1. GaAs1−xSbx (x = 0.75)/Al0.375Ga0.625As0.0625Sb0.9375 heterojunction (substrate: GaSb(001)): ML-HSE06 + SOC (remark: this method failed a lab check) CBM of the second layer relative to the first layer 0.6 eV